ML estimates (not calculations)

CaMgO2 (Pna21, #33) (at 300 K) was studied in ML-DFT-r2SCAN, where its κL equals 10.7 W/m·K.
CaO12PdTe2TiZn (P21, #4) (at 300 K) was studied in ML-DFT-r2SCAN, where its κL equals 3.8 W/m·K.
Within ML-DFT-r2SCAN, Cs2O4Rb2Si (P-1, #2) (at 300 K) is found to have a κL of 0.65 W/m·K.
Ca4O11W2Zr2 (Pm, #6) (at 300 K) was studied in ML-DFT-r2SCAN, where its κL equals 3.49 W/m·K.
Within ML-r2SCAN+U, Na3O8TiV3 (C2/m, #12) (at 300 K) is found to have a κL of 8.2 W/m·K.
Within ML-DFT-r2SCAN, AuLi2S3Sb2 (C2221, #20) (at 300 K) is found to have a κL of 1.08 W/m·K.
Ce3Li4Se8Y (R-3m, #166) (at 300 K) was studied in ML-r2SCAN+rVV10, where its κL equals 1.80 W/m·K.
FeH8Mg2Sr (P-3m1, #164) (at 300 K) was studied in ML-DFT-r2SCAN, where its κL equals 6.9 W/m·K.
C10H9BrN2O3 (R-3, #148) (at 300 K) was studied in ML-r2SCAN+rVV10, where its κL equals 1.60 W/m·K.
CoCu2MoO5 (C2/m, #12) (at 300 K) was studied in ML-r2SCAN+U, where its κL equals 5.0 W/m·K.
Within ML-r2SCAN+U, Sr2NbPtO6 (P21/c) (at 300 K) is found to have a κL of 3.26 W/m·K.
Within ML-DFT-r2SCAN, Ce2F13LiY2 (P-1, #2) (at 300 K) is found to have a κL of 1.86 W/m·K.
Within ML-r2SCAN+rVV10, Cd3MgS4 (I-42m, #121) (at 300 K) is found to have a κL of 7.3 W/m·K.
olivine-type GeMn2Se4 (at 300 K) was studied in ML-DFT-r2SCAN, where its κL equals 1.57 W/m·K.
Dy4O12SSe (Cmcm, #63) (at 300 K) was studied in ML-DFT-r2SCAN, where its κL equals 3.9 W/m·K.
Dy4Gd6O15 (C2/c, #15) (at 300 K) was studied in ML-DFT-r2SCAN, where its κL equals 6.4 W/m·K.
LuMg2NbO6 (R3, #146) (at 300 K) was studied in ML-r2SCAN+U, where its κL equals 6.5 W/m·K.
Within ML-DFT-r2SCAN, O2S2Sr2Zr (I4/mmm, #139) (at 300 K) is found to have a κL of 3.9 W/m·K.
Within ML-DFT-r2SCAN, O4SbSc (P21/c, #14) (at 300 K) is found to have a κL of 21.8 W/m·K.
Cd5Ga4HgSe4Te8 (C2/m, #12) (at 300 K) was studied in ML-r2SCAN+rVV10, where its κL equals 0.88 W/m·K.
Within ML-DFT-r2SCAN, Ba2CaGa2P4 (P312) (at 300 K) is found to have a κL of 2.81 W/m·K.
Within ML-r2SCAN+rVV10, Ca7MnSSe7 (P2, #3) (at 300 K) is found to have a κL of 4.5 W/m·K.
Within ML-DFT-r2SCAN, LiBiO2 (Pnma) (at 300 K) is found to have a κL of 3.35 W/m·K.
F4LiTl (I41/a, #88) (at 300 K) was studied in ML-DFT-r2SCAN, where its κL equals 2.46 W/m·K.